{"compound": "CaS (100) [Fm-3m]/RbYS2 (11-20) [R-3m] heterojunction", "method": "ML-r2SCAN+rVV10 with HSE06 band edges", "valence band offset of CaS with respect to RbYS2 [eV]": 0.08}
{"compound": "La4In2Si6IrRh3", "space_group": "No. 6", "system": "(101) slab", "method": "ML-r2SCAN", "specific surface energy [J/m2]": 1.19}